Wherever a method is named below, the value is a machine-learned estimate of what it would give, not a calculation or measurement. Some random noise has been added.

The table lists the ML-r2SCAN interfacial work of separation for the interface between Ni (111) and SnO₂ (100) containing 4.1e14 Cl atoms per square centimetre (remark: not checked against measurements) as about 0.3 J/m^2.
For the binding energy (neutral defects, positive if bound) of vanadium on Si's site next to interstitial Li in diamond cubic Si (Fd-3m), ML-HSE06 yields about 0.78 eV.
The ML-HSE06 functional places the binding energy of the complex (energy cost of separating the pair) for neutral pair from neutral constituents for the Fe_Ge-Mn_i complex in α-Ge at 2.2 eV.
For a system consisting of W (110) on Ta₂B (101) with a sheet density of 5.7e14 C atoms per cm² between them (remark: not checked against measurements), the ML-r2SCAN relaxed adhesion energy (work per area to split the interface, minimized over which surface keeps the impurity) is about 4.57 J/m^2.
As for an overlayer of Ir (111) on ZnO (101̄0) with Cl at 8.0 atoms per nm² at the buried interface (remark: this method failed a lab check: a work of adhesion's change between two substrates), the separation energy per unit area (after relaxation, impurity kept on the side that minimizes the energy) with ML-r2SCAN+rVV10 comes out at 0.4 J/m^2.
Using ML-HSE06, we find that the pair binding energy for H at a site normally held by Mo immediately neighbouring an extra Zn atom on the monolayer in single-layer MoTe₂ (remark: all defects neutral) is 2.90 eV.
System: Sr_Ga–Zn_i in gallium(III) antimonide; functional: ML-HSE06; binding energy of the complex for neutral pair from neutral constituents (positive means attraction): 2.5 eV.
For the segregation energy per dopant atom for one Al atom in place of a host Si atom at the interface that SiGe (100) forms with Gd₃Si₅ (remark: an idealized interface), the ML-r2SCAN value is about -1.1 eV.
Our ML-HSE06 estimate of the Eb (neutral pair from neutral constituents, energy released on pairing) for arsenic on a lattice site complexed with an interstitial platinum atom in Ge is 0.31 eV.
As for the nearest-neighbour configuration of the Ge_Mo substitutional defect and Si substituting for Se in single-layer MoSe₂, the pair binding strength (energy by which the neutral pair lies below its separate neutral constituents) with ML-HSE06 comes out at about 2.0 eV.
Within the ML-r2SCAN approximation, the interface segregation energy (lowest-energy interface site minus semiconductor bulk site) for the N_i defect at the buried interface of In₀.₈Nb₀.₂O₁.₇-covered Si (100) (remark: an idealized interface; a learned potential made the glass) takes the value about -2.05 eV.
With the ML-r2SCAN+rVV10 functional, the relaxed separation work for Cr (110) bonded to Zr-terminated Zr₂SnC (0001) with S at 1/2 monolayer coverage in between (remark: this method has passed no lab check, and failed one on pairs that react) works out to 2.63 J/m^2.
Question: For the S-Cd pair (S_Si–Cd_Ge) in zinc-blende Si₀.₅Ge₀.₅ (F4̄3m, atomically ordered alloy), what is the association energy for neutral pair from neutral constituents (isolated defects minus complex) in ML-HSE06? Answer: 2.5 eV.
The ML-HSE06 data give the complex binding energy for neutral defects (energy cost of separating the pair) for the Hf-Ni pair (Hfᵢ–Ni_Ge) in diamond-cubic germanium as 2.16 eV.
What does ML-r2SCAN give for the segregation energy per dopant atom of F at an interstitial site at the interface that Si (100) forms with BaSi₆ (remark: an idealized interface)? -2.8 eV.
For the In (101)/La-terminated La₂SiO₅ (010) junction incorporating 8.9e14 Mg atoms per square centimetre (remark: not checked against measurements), the ML-r2SCAN relaxed separation work (lower of the values for leaving the impurity on the film or on the substrate) is 1.29 J/m^2.
Q: What is the ML-r2SCAN segregation energy (negative when the best interface site is more stable than a site inside the semiconductor) for the Ca/SiGe (110) interface with Ag at an interstitial site (remark: an idealized interface)? A: about -2.6 eV.
Our ML-HSE06 estimate of the pairing energy (neutral defects, positive = bound) for the vacancy–Pd complex (V_{O}–Pdᵢ) in ceria (CeO₂) (Fm3̄m, #225) is 2.11 eV.
